At the ML-r2SCAN meta-GGA level, potassium sodium niobate (P-1) shows an incompressibility of 59 GPa.
According to ML-DFT (PBEsol), TiV5Au2 (P-4m2) has an incompressibility of 199 GPa.
According to ML-r2SCAN+U, Na3Li2Ni3Ti4O12 (Cmcm) has an incompressibility of 132 GPa.
At the ML-r2SCAN+rVV10 level, Ba2SnSbAs (P21/m) shows an incompressibility of 28.9 GPa.
At the ML-r2SCAN meta-GGA level, Nd2Pd2O7 (Fd-3m) shows an incompressibility of 190 GPa.
At the ML-r2SCAN meta-GGA level, HfVN2 (P63/mmc) shows an incompressibility of 234 GPa.
According to ML-r2SCAN meta-GGA, AcBN2 (P-1) has an incompressibility of 124 GPa.
At the ML-r2SCAN meta-GGA level, Zr3Ti4Fe16Hg (P-43m) shows an incompressibility of 140 GPa.
At the ML-r2SCAN meta-GGA level, V2Pd4Au3 (Immm) shows an incompressibility of 164 GPa.
According to ML-r2SCAN meta-GGA, TaAl10Tl6InO28 (P1) has an incompressibility of 160 GPa.
At the ML-r2SCAN meta-GGA level, LaTa13SnW3Au (P63mc) shows an incompressibility of 189 GPa.
According to ML-r2SCAN+rVV10, SnHfI6 (P-31c) has an incompressibility of 12.6 GPa.